Properties predicted by machine learning

We ran ML-r2SCAN with HSE06's shift on amorphous Ge26Te48Se22S4 (remark: a learned potential made the glass; this method failed a lab check) and found that its estimated Tauc gap is 0.84 eV.
When Pt$_4$Cr [No. 87] is calculated with ML-r²SCAN, the plasma frequency is 3.67 eV.
We ran ML-r2SCAN+rVV10 on CsGeSbTe3 [P21/m] and found that its estimated band gap is 0.75 eV.
When H$_{i}$ in RuTaAs [No. 216] (under the most favorable growth conditions for the defect) is calculated with ML-r2SCAN with HSE06 band edges (remark: further charges may be stable), the formation energy with Fermi level in mid gap is 1.50 eV.
We ran ML-r²SCAN on AlZn$_2$NaTe$_4$(001) surface [No. 121] and found that its surface energy is 0.29 J/m².
We ran ML-r²SCAN on Pt3Sr on amorphous HfO2 with 7 O/nm² between them (remark: a learned potential made the glass) and found that its unrelaxed work of separation is 2.92 J/m².
We ran ML-r2SCAN+rVV10 on C$_{10}$H$_6$F$_3$NiO$_6$ [No. 2] and found that its mean electron mass is 9.2 electron masses.
We ran ML-r2SCAN+rVV10 with HSE06 band edges on Pt$_{In}$ in InP [No. 216] (remark: further charges may be stable) and found that its transition level above valence band (0/-1) is 0.91 eV.
We ran ML-r²SCAN on hexagonal ErCr₆Ge₆ [P6/mmm] (remark: without LO-TO splitting) and found that its top optical phonon is 341 cm⁻¹.
We ran ML-r²SCAN on NdP$_3$Pt$_{14}$Au$_{15}$ [No. 111] and found that its resistivity at 300 K is 24.0 μΩ cm.
When Cl$_{S}$ in HfS$_3$ [No. 11] is calculated with ML-HSE (remark: further charges may be stable), the transition level above valence band (+1/0) is 1.91 eV.
We ran ML-HSE on Pb$_3$TiO$_8$ [No. 206] and found that its estimated band gap is 1.58 eV.
When Cmce LaOS(110) on Pn-3m Cu2O(111) is calculated with ML-r2SCAN+rVV10 with HSE06 band edges, the valence offset (film less substrate) is 0.45 eV.
When amorphous As52Al35La13 oxide is calculated with ML-r²SCAN (remark: a learned potential made the glass), the formation energy is -2.58 eV/atom.
We ran ML-r²SCAN on Sr6AlGaB2As8 [I-4] and found that its mean electron mass is 0.67 electron masses.
When Ti3FeRh8W [I-4m2] is calculated with ML-r²SCAN, the shear modulus is 106 GPa.